- CdGeAsP (I2₁2₁2₁), Li dopant on a Cd site: ML-HSE06 (remark: further charges may be stable) (0/1-) thermodynamic transition level above the valence band edge 0.01 eV
- FrAuH₃ (I4/mmm), Fr vacancy: ML-r2SCAN with HSE06 band edges (remark: further charges may be stable) (0/1-) thermodynamic transition level above the valence band edge 0.88 eV
- Ba₂GaNbO₆ (Fm-3m), N dopant on an O site: ML-r2SCAN with HSE06 band edges (remark: further charges may be stable) (0/1-) thermodynamic transition level above the valence band edge 1.69 eV
- AgCuAl₂S₄ (I-42m), Mg dopant on an Al site: ML-r2SCAN with HSE06 band edges (remark: further charges may be stable) (0/1-) thermodynamic transition level above the valence band edge 0.29 eV